Rough figures, taken from calculations and perturbed at random

| compound | symmetry | case | functional | migration energy in the (0 0 1) plane [eV] |
|---|---|---|---|---|
| GaN | #186 | vacancy-mediated Ti diffusion on the Ga sublattice, wurtzite, charge state -2 | approximate DFT-HSE06 | 2.31 |